Calculated results with some random noise added

| Compound | Symmetry | System | Method | Remark | Result |
|---|---|---|---|---|---|
| wurtzite gallium nitride | P63mc, #186 | complex of a cadmium dopant on a gallium site and a sulfur dopant on a nitrogen site | approximate DFT-HSE06 | - | binding energy (positive if they attract) (Cd_Ga(0) + S_N(+1) → Cd_Ga–S_N(+1)) -0.11 eV |
| beta-silicon nitride | - | complex of interstitial hydrogen and interstitial oxygen | approximate DFT-HSE06 | the host may rearrange around H_i–O_i(-1) | transition level above valence band (-1/-3) 5.24 eV |
| quartz-type germania | - | complex of an aluminum dopant on a germanium site and a silicon dopant on a germanium site | approximate DFT-HSE06 | - | binding energy (positive if they attract) (Al_Ge(-1) + Si_Ge(0) → Al_Ge–Si_Ge(-1)) 0.23 eV |
| orthorhombic yttrium fluoride | Pnma, #62 | interstitial sulfur (S_i) diffusion, doubly negative | approximate DFT-r2SCAN | - | migration barrier (within the (1 0 0) plane) 1.25 eV |
| α-quartz silica | - | complex of a nitrogen dopant on an oxygen site and a tin dopant on a silicon site | approximate DFT-HSE06 | - | binding energy (positive if they attract) (N_O(0) + Sn_Si(0) → N_O–Sn_Si(0)) 0.42 eV |
| β-Ga2O3 | C2/m | Li on Ga's site next to Si on Ga's site | approximate DFT-HSE06 | - | binding energy (positive if they attract) (Li_Ga(0) + Si_Ga(+1) → Li_Ga–Si_Ga(+1)) 0.74 eV |
| ferroelectric orthorhombic hafnia | - | complex of a tantalum dopant on a hafnium site and an yttrium dopant on a hafnium site | approximate DFT-HSE06 | - | transition level above valence band (0/-1) 4.44 eV |
| 4H-SiC | P63mc | Cl on C's site next to P on C's site | approximate DFT-HSE06 | - | transition level below conduction band (+3/+2) 1.38 eV |
| cubic yttria | - | complex of a calcium dopant on an yttrium site and a zirconium dopant on an yttrium site | approximate DFT-HSE06 | - | binding energy (positive if they attract) (Ca_Y(0) + Zr_Y(+1) → Ca_Y–Zr_Y(+1)) 0.33 eV |
| α-Al2O3 | R-3c | C on Al's site next to Ge on Al's site | approximate DFT-HSE06 | - | binding energy (positive if they attract) (C_Al(-1) + Ge_Al(+1) → C_Al–Ge_Al(0)) 0.65 eV |
| hexagonal lanthana | P-3m1, #164 | complex of a strontium dopant on a lanthanum site and an yttrium dopant on a lanthanum site | approximate DFT-HSE06 | - | transition level above valence band (0/-1) 0.65 eV |
| monoclinic zirconium dioxide | - | complex of a hafnium dopant on a zirconium site and a titanium dopant on a zirconium site | approximate DFT-HSE06 | - | transition level above valence band (-1/-2) 5.28 eV |